Estimates, from a fitted model

Columns: ML-estimated bandgap [eV]; ML-estimated thermal conductivity κ [W/(m K)]; ML-estimated Debye temperature [K]
Mn2O5Sm is 1.49, 2.31, 497
AuTe0.2Se0.8Br is 1.51, 0.499, 124
AgGaSeTe is 1.44, 0.91, 187
FeNdO9W3 is 1.03, 3.31, 391
CeTl2P2O7 is 2.94, 1.52, 274
CaGa2S4SeZn is 3.22, 1.28, 285
B3CdRbSe6 is 2.58, 1.19, 157
As4Ba3Gd2S16 is 2.57, 0.92, 223